This document contains no calculations or measurements, only machine-learned estimates of what each named method would give. Some random noise has been added.

Evaluating the neutral-state binding energy for a single Sb atom replacing Si directly beside a single vanadium atom replacing Si in SiGe, ordered as zinc blende (the real alloy is random) with surrogate HSE06 gives about 0.6 eV.
For the Te3PV cluster in germanium, surrogate HSE06 gives the overall cluster binding energy (all species neutral, positive when more stable than the fully separated parts) as 8.27 eV.
With the surrogate HSE06 functional, the binding energy (separated minus paired, all defects neutral) for SiGe (F-43m) with the Co_i defect sitting right next to an extra O atom between lattice sites works out to 0.9 eV.
Surrogate HSE06 | the vacancy-dopant cluster Sn4V in Ge (Fd-3m) with Al at an interstitial site attached (remark: all defects neutral) | stepwise interstitial binding energy | about 3.4 eV
[surrogate HSE06] The binding energy (neutral pair relative to its separate neutral parts, positive if bound) for substitutional Be on the Ge site paired with the Cu interstitial at nearest-neighbour distance in SiGe is 1.39 eV.
Note on the nearest-neighbour pair of a single Ag interstitial and the O_i defect in SiGe: complex binding energy (sum of the two neutral formation energies minus that of the neutral pair) with surrogate HSE06 is 0.7 eV.
As for Si containing the Ag_Si substitutional defect and the Mo_Si substitutional defect as nearest neighbours, the binding energy (energy released when two neutral defects form a neutral pair) with surrogate HSE06 comes out at 0.46 eV.
Note that the surrogate HSE06 neutral-pair binding energy for the nearest-neighbour configuration of Ta at an interstitial site and the In-on-Ge substitution in germanium is 1.4 eV.
Density functional theory with surrogate HSE06 puts the defect-defect binding energy for a defect pair in SiGe, ordered as zinc blende (the real alloy is random) with an interstitial S atom next to the In-on-Si substitution (remark: all defects neutral) at 0.5 eV.
The surrogate HSE06 binding energy (neutral pair relative to its separate neutral parts, positive if bound) for the product of an interstitial O atom falling into a single Si vacancy in SiGe, ordered as zinc blende (the real alloy is random) is 1.3 eV.
The pair dissociation energy (energy needed to split the neutral pair into isolated neutral defects) that surrogate HSE06 assigns to a pair of adjacent defects in SiGe, ordered as zinc blende (the real alloy is random) comprising one Hf atom in place of a host Si atom and one Pd atom in place of a host Si atom is about 0.6 eV.
